Crystal & Symmetry & System & Functional & Remark & Result \\
\hline
Sr$_{6}$TaVFe$_{2}$Re$_{2}$O$_{18}$ & Cmmm & - & ML-DFT-r2SCAN & - & estimated bandgap energy 0.00 eV \\
β-AlIn0.25Ga0.75O3/β-Al1.25In0.25Ga0.5O3 on β-Al0.25Ga1.75O3(010) & - & - & an ML model of a dielectric-dependent hybrid+SOC & this method failed a lab check & conduction band offset of β-Al$_{1.25}$In$_{0.25}$Ga$_{0.5}$O$_{3}$ with respect to β-AlIn$_{0.25}$Ga$_{0.75}$O$_{3}$ 0.13 eV \\
tetragonal InGaP$_{2}$(100) [zincblende (110)]/cubic SnTe(110) heterointerface & - & - & ML-r2SCAN+rVV10 with HSE06 band edges & - & valence band offset of InGaP$_{2}$ with respect to SnTe -0.88 eV \\
amorphous C69Si18Hf13 oxide & - & - & ML-DFT-r2SCAN & a learned potential made the glass & ε(0) 5.42 \\
SrSiTeO6 & P312 & - & ML-DFT-r2SCAN & - & high-frequency dielectric constant ε$_{∞}$ (r2SCAN) 3.12 \\
amorphous Hf oxynitride with 29% N & - & - & ML-DFT-r2SCAN & a learned potential made the glass & ε(0) 23.0 \\
fcc Pd(100) on top of monoclinic LuNbO$_{4}$(110) & - & - & ML-r2SCAN+rVV10 & this method failed a lab check & work of separation 1.27 J m⁻² \\
In$_{2}$Se$_{2}$S & R3m & (11$\bar{2}$0)-oriented surface, from the bulk band edges & ML-DFT-HSE06 & - & IP 6.28 eV \\
KGeHCO$_{4}$ & P6$_{3}$mc & - & ML-DFT-r2SCAN & without LO-TO splitting & top zone-centre optical mode 3055 cm^-1 \\
amorphous Al59Ta28Mo13 oxide & - & - & ML-r2SCAN+rVV10 & a learned potential made the glass & elastic modulus 114 GPa \\
InP/In$_{0.875}$Ga$_{0.125}$As$_{0.5625}$P$_{0.4375}$ heterojunction, pseudomorphic on GaAs(001) & - & - & ML-HSE06+SOC & this method failed a lab check & valence band offset of InP with respect to In$_{0.875}$Ga$_{0.125}$As$_{0.5625}$P$_{0.4375}$ -0.35 eV \\
Fe2TiSi & Fm-3m & Al on Si's site & ML-r2SCAN with HSE06 band edges & further charges may be stable & (0/1−) thermodynamic transition level above the valence band edge 0.03 eV \\
tetragonal ZrSiSe(001) on top of cubic HfO$_{2}$(110) & - & - & ML-r2SCAN+rVV10 & this method failed a lab check & work of separation 0.53 J m⁻² \\
body-centered cubic Mo & - & dilute limit of Rh doping & ML-DFT-r2SCAN & - & solution energy E$_{sol}$ (elemental solute reference) 0.60 eV \\
Ba$_{3}$CdGe$_{2}$O$_{8}$ & P$\bar{3}$ & - & ML-DFT-r2SCAN & - & electronic contribution to the dielectric constant 3.52 \\
Tb4AgW3O16 & P42/mcm & - & ML-DFT-r2SCAN & - & modulus of rigidity 53 GPa \\